Estimated by a model fitted to DFT

* SrBi2Ta2O9(100)/cubic ZnS(100): estimated r2SCAN+rVV10 work of separation 1.49 J m⁻²
* DyH2(110)/LaZn(100): estimated r2SCAN+rVV10 work of separation 1.55 J m⁻²
* Na(110)/NaCl(110) interface: estimated r2SCAN+rVV10 (remark: this method failed a lab check: a work of adhesion's change between two substrates) work of separation 0.33 J m⁻²
* Hf5Ge3(10-10)/Ag(100): estimated r2SCAN+rVV10 work of separation 2.73 J m⁻²
* TiSi2(001) [Fddd]/PdSb2(111): estimated r2SCAN+rVV10 work of separation 2.8 J m⁻²
* P213 CoSi(111) on P-3m1 MgI2(0001): estimated r2SCAN+rVV10 (remark: this method failed a lab check: work of separation) work of separation 0.47 J m⁻²
* FeNi(100)/Fe3Al2Si4(001): estimated r2SCAN+rVV10 work of separation 4.23 J m⁻²
* SiC(110) [F-43m]/LiB3O5(100): estimated r2SCAN+rVV10 work of separation 1.57 J m⁻²